Learned estimates of DFT results

Compound; Symmetry; System; Method; Remark; Result
Hf4N3; R-3m; (01-18) surface; ML-r2SCAN meta-GGA; -; work function 2.84 eV
amorphous SiO2/HfO2 interface modified by an oxide layer of 75 at.% Nd and 25 at.% W on a cation basis; -; -; ML-r2SCAN meta-GGA; "a learned potential made the glass; this method failed a lab check; the HfO2 is largely crystalline"; threshold shift -0.427 V
WMoBaSO9; Cm, monoclinic; -; ML-HSE06 hybrid DFT; -; predicted band gap 3.37 eV
Bi (0001) on top of TiSi2 (010) (C49 type); -; -; ML-r2SCAN+rVV10; this method failed a lab check; work of separation 0.84 J/m²
Fe (100)/single-layer MoSSe (S side down) junction; -; -; ML-r2SCAN+rVV10 with HSE06 band edges; this method failed a lab check; electron barrier 0.54 eV
Au2AgPd2; Cmmm, orthorhombic; -; ML-r2SCAN meta-GGA; -; predicted band gap 0.00 eV
BaTe (100) [Fm-3m]/Gd3BiO3 (001) [C2/m]; -; -; ML-r2SCAN+rVV10 with HSE06 band edges; 4f levels left out; valence offset (film less substrate) -2.42 eV
ordered Mg0.75Cd0.25Te; P-43m, cubic; Li(Mg) defect; ML-HSE06 hybrid DFT; further charges may be stable; transition level above valence band (0/-1) 0.44 eV